Values estimated by a neural network (not first-principles results)

Compound & Space group & Case & Method & Formation energy E$_f$ [eV] \\
\hline
MgGe4Te5 & R-3m & neutral Te vacancy, Te-rich & ML-r2SCAN+rVV10 & 2.08 \\
CaCo2N2 & P-3m1 & neutral N vacancy, N-rich & ML-r²SCAN & 1.57 \\
ZnScInTe3 & Pnma & neutral Te vacancy, Te-rich & ML-r2SCAN+rVV10 & 2.54 \\
Al$_5$N$_4$ & Cm & Vac$_\text{N}^{×}$ center, N-rich limit & ML-r²SCAN & 4.23 \\
Lu$_2$Hf$_2$O$_7$ & P4$_1$2$_1$2 & Vac$_\text{O}^{×}$ center, O-rich limit & ML-r²SCAN & 6.58 \\
Na4Sr2Li2FeO6 & P-4n2 & neutral O vacancy, O-rich & ML-r²SCAN & 5.68 \\
NdCoGe & P4/nmm & Vac$_\text{Nd}^{×}$ center, Nd-rich limit & ML-r²SCAN & 3.43 \\
InCu & R-3m & neutral In vacancy, In-rich & ML-r²SCAN & 0.94 \\
Mg$_4$Pd$_3$In$_8$ & P$\bar{4}$m2 & Vac$_\text{In}^{×}$ center, In-rich limit & ML-GGA-PBEsol & 0.40 \\
PdZr2N3 & P21/m & neutral N vacancy, N-rich & ML-r²SCAN & 0.34 \\
SrPu$_2$VGeO$_8$ & P2$_1$/m & Va$_\text{Sr}^{×}$ center, Sr-rich limit & ML-r²SCAN & 5.40 \\
Zn$_2$SnTe$_4$ & I$\bar{4}$ & Vac$_\text{Te}^{×}$ center, Te-rich limit & ML-r2SCAN+rVV10 & 1.63 \\
NaAl$_5$Ge & P4/nmm & Vac$_\text{Al}^{×}$ center, Al-rich limit & ML-r²SCAN & 0.50 \\
NiTiTe$_2$ & R3m & Vac$_\text{Ti}^{×}$ center, Ti-rich limit & ML-r²SCAN & 2.00 \\
Sc$_4$NiC$_2$ & Cmcm & Vac$_\text{C}^{×}$ center, C-rich limit & ML-r²SCAN & 1.07 \\
Rb$_2$TiSe$_3$ & Cmcm & Vac$_\text{Se}^{×}$ center, Se-rich limit & ML-r2SCAN+rVV10 & 3.30 \\
MgPd$_3$Sb & P2/m & Vac$_\text{Sb}^{×}$ center, Sb-rich limit & ML-r²SCAN & 1.76 \\
RbAgSe$_4$ & P2$_1$2$_1$2$_1$ & Vac$_\text{Se}^{×}$ center, Se-rich limit & ML-r2SCAN+rVV10 & 0.73 \\
BaMgSe$_2$ & Pnma & Vac$_\text{Se}^{×}$ center, Se-rich limit & ML-r2SCAN+rVV10 & 4.16 \\
MgFe6As4 & P-6m2 & neutral Fe vacancy, Fe-rich & ML-r²SCAN & -0.01 \\
Pb3Se8 & Pbam & neutral Pb vacancy, Pb-rich & ML-r2SCAN+U & 1.95 \\
Ce$_3$Ni$_{13}$B$_2$ & P6/mmm & Vac$_\text{Ce}^{×}$ center, Ce-rich limit & ML-r²SCAN & 3.76 \\
TlScHf$_2$S$_6$ & P$\bar{3}$1m & Vac$_\text{Sc}^{×}$ center, Sc-rich limit & ML-r2SCAN+rVV10 & 8.26 \\
NaReSiO$_6$ & P$\bar{1}$ & Vac$_\text{O}^{×}$ center, O-rich limit & ML-r²SCAN & 3.70 \\